Estimated by a model fitted to DFT

## hexagonal La2O3 in P-3m1, complex of I at a site normally held by O and the Ge-on-La substitution at nearest-neighbour separation
surrogate HSE06 results
reaction energy gain for Ge_La(+1) + I_O(+1) → Ge_La–I_O(+2): 1.2 eV

## wurtzite ZnO in P63mc, aluminum at a zinc site paired with a Ba_Zn substitution
estimated HSE06 results
binding energy (positive if they attract) (Al_Zn(+1) + Ba_Zn(0) → Al_Zn–Ba_Zn(+1)): 0.14 eV